Estimates, from a fitted model

For each compound: ML-estimated volume per atom [Å³]; ML-estimated melting point T_m [K]; ML-estimated thermal conductivity [W/(cm K)]; ML-estimated linear thermal expansion coefficient [10⁻⁶/K]
Pr3ClO7: 15.52 1700 0.0155 17
Na2RbSe4Si: 28.6 930 0.0067 30
As2Fe2K2O7: 15.54 1100 0.0208 18
NaCuS: 17.22 1200 0.0155 26
Cs2O9Pb3Sr: 16.94 1300 0.0128 15
GdHO7Ta2: 11.78 1800 0.0140 7.9
Br9Cr2K3: 30.0 880 0.0062 33
B3BaCsS6: 25.5 950 0.0106 20
Cu3O6PtSr: 12.34 1500 0.0233 10
Ca0.95Sr0.05O: 14.08 2800 0.122 13
GaH6Na3: 12.68 580 0.0227 33
H9OsBr2N7: 11.44 450 0.0184 30
HfZrSbAs: 21.3 2100 0.086 10
N5Sr5Ta: 19.27 1700 0.0203 13
AgGd2Rh2: 20.3 1400 0.185 12
AgO3PPb: 15.26 1100 0.0087 16
Ca2KO10V3 (space group P21/m): 14.80 1300 0.0213 12
Cl3GaH8OTi4: 11.73 830 0.0194 18
BiSSbSe2: 26.5 920 0.0067 16
Ga2Se5: 25.0 940 0.0119 16
Ba2O7Sb2: 14.68 1800 0.0298 10
F7TbZr: 15.24 1300 0.0252 10
FeH12C2N2Cl3.7F0.3: 11.21 440 0.0161 27
BBaO4Tm: 13.65 1900 0.0246 9
Au2S4O11: 15.29 480 0.0259 22
CsH6K2N3: 14.72 530 0.0165 27
PtSbSr: 26.2 1600 0.168 15
C12H11Nb0.1N0.9O2: 9.67 490 0.0345 29
Hg2WS5: 23.7 900 0.0089 17
Bi4O13Re2: 13.93 1100 0.0181 7.6
AsInTb: 24.4 1500 0.110 14
S6SeSr2Tb: 23.5 1300 0.0123 15